* Cr3Nb3Ca4Ba2Se18 (P-1), barium interstitial migration, ion charge: 2, path: the easiest: ML-HSE06 on a learned potential's paths migration barrier 1.1 eV